Machine-learning estimates, not calculations

Fd-3m YRh$_2$(111) on C2/m Nb$_6$C$_5$(11-1) was studied in ML-predicted r2SCAN+rVV10, where its work of separation equals 3.37 J/m².

P6/mmm ZrB$_2$(10-11) on P6$_3$/mmc Tc(0001) was studied in ML-predicted r2SCAN+rVV10, where its work of separation equals 4.42 J/m².

Cmcm CaAg(010) on P63/mmc Ti2GaC(0001) was studied in ML-predicted r2SCAN+rVV10, where its work of separation equals 2.1 J/m².

P-62m TaN(10-10) on P-6m2 ZrTe(10-11) was studied in ML-predicted r2SCAN+rVV10, where its work of separation equals 4.29 J/m².